Approximate values from a learned model for materials that may not exist (not first-principles results).

Within ML-DFT (r2SCAN), Th3Co3Sb4 (I-43d) is found to have a shear modulus of 55 GPa.
Within ML-r2SCAN+U, Mn2CoAsO6 (P21/c) is found to have a shear modulus of 87 GPa.
Within ML-r2SCAN+rVV10, AuGe(PO4)2 (C2/m) is found to have a shear modulus of 44.8 GPa.
Mg6Co (R-3m) was studied in ML-DFT (r2SCAN), where its shear modulus equals 27.1 GPa.